Estimated by a model fitted to DFT

ML-predicted r²SCAN+rVV10 run on Au(001) on Al-ended Ti2AlC(0001) (211 MAX structure) (remark: this method has passed no lab check, and failed one on pairs that react) finished: W_sep = 3.14 J m⁻²
ML-predicted r²SCAN+rVV10 run on LaRh (010) grown on Zr2Ni (211) finished: W_sep = 2.39 J m⁻²
ML-predicted r²SCAN+rVV10 run on Hf3AlN (021) grown on monoclinic HfZrO4 (001) [ferroelectric hafnia (100)] (remark: this method failed a lab check: work of separation) finished: W_sep = 2.36 J m⁻²
ML-predicted r²SCAN+rVV10 run on Ti6O (10-10) grown on CaTi2O4 (001) finished: W_sep = 3.08 J m⁻²